Estimated by a model fitted to DFT

formula & theory & remark & result \\
\hline
bcc Cr (110) on a monoclinic YNbO$_4$ (22-1) substrate & ML-r2SCAN+rVV10 & this method failed a lab check: work of separation & work of interfacial separation 1.93 J m-2 \\
tetragonal WB (001) on a hexagonal Yb$_3$Si$_5$ (10-11) substrate & ML-r2SCAN+rVV10 & - & work of interfacial separation 2.47 J m-2 \\
hexagonal PtSb (10-11) on a rhombohedral SbI$_3$ (10-11) substrate & ML-r2SCAN+rVV10 & this method failed a lab check: work of separation & work of interfacial separation 0.88 J m-2 \\
cubic AcH$_2$ (111) on a cubic BeS (111)B substrate & ML-r2SCAN+rVV10 & this method failed a lab check: work of separation & work of interfacial separation 1.06 J m-2 \\
RuO$_2$ (101) covered by Al$_3$Sc (111) & ML-r2SCAN+rVV10 & this method has passed no lab check, and failed one on pairs that react & work of separation (WoS) 4.17 J m-2 \\
hexagonal Ru (0001) on a L10 NbIr (100) substrate & ML-r2SCAN+rVV10 & - & work of interfacial separation 4.83 J m-2 \\
B2 ErMg (100) on an orthorhombic SrNbO$_3$ (010) substrate & ML-r2SCAN+rVV10 & - & work of interfacial separation 2.78 J m-2 \\
L12 Ni$_3$Si (100) on a ZrSi2-type HfGe$_2$ (010) substrate & ML-r2SCAN+rVV10 & - & work of interfacial separation 4.27 J m-2 \\
B2 HoRh (110) on a trigonal CdAs$_2$O$_6$ (10-10) substrate & ML-r2SCAN+rVV10 & this method failed a lab check: work of separation & work of interfacial separation 3.72 J m-2 \\
hexagonal Hf$_5$Ge$_3$ (0001) on a hexagonal V$_2$AlC (0001) substrate & ML-r2SCAN+rVV10 & - & work of interfacial separation 4.33 J m-2 \\
NaTl-type LiGa (111) on a cubic LaRh$_2$ (110) substrate & ML-r2SCAN+rVV10 & - & work of interfacial separation 2.3 J m-2 \\
hcp Lu (0001) on a cubic NdB$_6$ (111) substrate & ML-r2SCAN+rVV10 & - & work of interfacial separation 2.86 J m-2 \\